ML estimates:

Ba3 Cr2 In2 Se6 in R3̄m; ML-HSEsol; ΔHf -1.35 eV atom⁻¹
amorphous SiO₂-La₂O₃-Al₂O₃ (molar ratio 77.3:14.7:8); ML-r2SCAN+rVV10 (remark: a learned potential made the glass); Young's modulus 73 GPa
KLuSiO4 in Pnma; ML-r²SCAN; effective mass of holes 3.10 m_0
Ag1 Ba4 (231) surface in I4/m; ML-r²SCAN; γ_surf 0.34 J/m2
SrCaCu2Ga2 in Pbca, (111) surface; ML-r²SCAN; WF 2.95 eV
amorphous SiO2/HfO2 with an oxide layer of 50% Mg and 50% W; ML-r²SCAN (remark: a learned potential made the glass; this method failed a lab check; the HfO2 is largely crystalline); change in threshold voltage -0.200 V
BaLa2PtO5 in P4/mbm; ML-HSE06; ε_inf 4.86
Bi2 La4 Sb1 Te1 in P3₁21; ML-r2SCAN+rVV10; Drude plasma energy ħΩ_p 2.51 eV